formula & symmetry & system & method & remark & IP [eV] \\
\hline
Ti2ZnBaO6(110) surface & C2/c, monoclinic & from the bulk band edges & ML-r2SCAN & - & 6.51 \\
CsBr2Cl5(011) surface & P-1, triclinic & from the bulk band edges & ML-HSE06 & - & 7.13 \\
CrOsF6 & I4/mmm & (001) surface, from the bulk band edges & ML-HSE06 & - & 7.33 \\
silver niobium oxide(101) surface & P4/mbm, tetragonal & from the bulk band edges & ML-HSE06 & - & 7.14 \\
Ga2Ca2CsF11(101) surface & I4/mmm, tetragonal & from the bulk band edges & ML-HSE06 & - & 9.82 \\
FeLaCaBaO5(-124) surface & P-1, triclinic & from the bulk band edges & ML-HSE06 & - & 5.27 \\
NbCoPb & F-43m & (110) surface, from the bulk band edges & ML-HSE06 & - & 4.67 \\
ThCsSeS10(221) surface & Pn-3m, cubic & from the bulk band edges & ML-r2SCAN+rVV10 & - & 5.52 \\
BaAs2B4O12 & C2/c & (001) surface, from the bulk band edges & ML-HSE06 & - & 8.34 \\
InSi3N5(103) surface & P212121, orthorhombic & from the bulk band edges & ML-HSE06 & - & 6.74 \\
Mg2TeSe & P-4m2 & (112) surface, from the bulk band edges & ML-HSE06 & - & 6.35 \\
SiSeO4 & P21/c & (010) surface, from the bulk band edges & ML-HSE06 & - & 8.87 \\
FeLiF6(110) surface & P42nm, tetragonal & from the bulk band edges & ML-r2SCAN+U & - & 10.33 \\
Al3NdO6(10-1) surface & C2/c, monoclinic & from the bulk band edges & ML-HSE06 & 4f levels left out & 7.97 \\
Mg7Mn2O9(-111) surface & P-1, triclinic & from the bulk band edges & ML-r2SCAN & - & 3.68 \\
cuprous bromide(11-20) surface & P63mc, hexagonal & from the bulk band edges & ML-HSE06 & - & 5.88 \\
LiMoSbO6 & Pbcn & (110) surface, from the bulk band edges & ML-r2SCAN & - & 8.60 \\
GdZnSbO & P4/nmm & (112) surface, from the bulk band edges & ML-HSE06 & - & 3.92 \\
MgCa2Au4Si2N6(20-1) surface & C2/m, monoclinic & from the bulk band edges & ML-HSE06 & - & 4.73 \\
SbI2Cl(001) surface & P21, monoclinic & from the bulk band edges & ML-HSE06 & - & 6.81 \\
AlBeON(120) surface & Pca21, orthorhombic & from the bulk band edges & ML-r2SCAN & - & 6.45 \\
ordered Zr0.5Ti0.5S2(0001) surface & P-3m1, trigonal & from the bulk band edges & ML-r2SCAN+rVV10 & - & 6.33 \\
Sn2Li2Te3(0001) surface & P-3m1, trigonal & from the bulk band edges & ML-r2SCAN+rVV10 & - & 3.51 \\
SnBa2SbAs(30-1) surface & P21/m, monoclinic & from the bulk band edges & ML-HSE06 & - & 3.53 \\
Ca5MnP4 & Cm & (001) surface, from the bulk band edges & ML-HSE06 & - & 2.99 \\
Cr3Al2N6(10-12) surface & P6322, hexagonal & from the bulk band edges & ML-r2SCAN & - & 5.06 \\
lanthanum yttrium sulfide(100) surface & Pnma, orthorhombic & from the bulk band edges & ML-r2SCAN & - & 5.99 \\
YCdSbSe(11-20) surface & R3m, rhombohedral & from the bulk band edges & ML-r2SCAN+rVV10 & - & 4.30 \\
Zn5Sb2Te4(061) surface & Cmc21, orthorhombic & from the bulk band edges & ML-r2SCAN+rVV10 & - & 5.07 \\
Hf2YK2O2N3(11-20) surface & R-3m, rhombohedral & from the bulk band edges & ML-r2SCAN & - & 3.14 \\
Cs2Pu2SnS6 & P3 & (11-20) surface, from the bulk band edges & ML-HSE06 & - & 4.90 \\
V2GeTe4(001) surface & P21/c, monoclinic & from the bulk band edges & ML-HSE06 & - & 4.98 \\